Estimates, from a fitted model

Columns: ML-estimated band gap [electron volts]; ML-estimated bulk modulus [GPa]; ML-estimated total thermal conductivity [W/(m K)]; ML-estimated volume per atom [Å³]
La4GaSbS9 | 2.27, 56, 0.85, 24
Ti₀.₉₈P₀.₀₂O₂ | 3.23, 210, 6.5, 10.8
KAg₀.₀₈SnAu₀.₉₂S₃ | 2.28, 19, 0.65, 27
Ba₃Al₄B₄Te₄O₂₃ | 4.33, 57, 1.73, 13.6
In₂SiAg₂S₆ (Cc) | 2.40, 40, 0.70, 22
Mg(BiTe2)2 | 0.31, 37, 0.99, 32
Bi2SI1.4Cl0.6O11 | 3.89, 42, 0.86, 15.2
CuIn0.9Ga0.1Se2 | 1.06, 57, 3.78, 24